Rough figures, taken from calculations and perturbed at random.

Approximate r2SCAN | He migration by the interstitial mechanism in ZnS (F-43m, zinc-blende, charge 0) | migration barrier for 3D diffusion | about 0.83 eV
Note on Zn migration by the interstitial mechanism in Sc2O3 (Ia-3, bixbyite, charge 0): migration barrier for 3D diffusion with approximate HSE06 is 0.75 eV.
Our approximate r2SCAN estimate of the barrier to migration in the [0 0 1] direction for diffusion of interstitial Hf in β-Ga2O3 (C2/m, +4 charge state) (remark: In r2SCAN a form with the displaced host atom further from the guest, or the host further rearranged, lies up to 0.4 eV below the lowest compact form) is about 1.2 eV.
According to approximate HSE06, the (0 0 1) in-plane migration barrier for Ti migration by the interstitial mechanism in BN (P63/mmc, hexagonal, charge +2, unpaired electrons: 2) equals 1.06 eV.
Our approximate r2SCAN estimate of the migration barrier for 3D diffusion for vacancy-mediated Zn diffusion on the Ga sublattice in zincblende AsGa (F-43m, -4 charge state) (remark: The guest and the vacancy have formal charges of one sign, so they may repel, and be kept together only by the definition) is about 2.1 eV.
Turning to diffusion of interstitial Cu in zincblende SZn (F-43m, +1 charge state), the approximate r2SCAN migration barrier for 3D diffusion amounts to 0.95 eV.
Q: What is the approximate HSE06 barrier to migration in the [0 0 1] direction for diffusion of interstitial Al in β-N4Si3 (P6_3/m, +3 charge state)? A: 0.39 eV.
Checked the approximate HSE06 barrier to migration in the [0 0 1] direction for diffusion of interstitial Ag in rutile O2Sn (P4_2/mnm, +2 charge state, unpaired electrons: 1) and got 0.15 eV.
Modelling diffusion of interstitial B in rutile O2Sn (P4_2/mnm, +3 charge state) with approximate HSE06, one finds that the barrier to migration in the [0 0 1] direction is 0.9 eV.
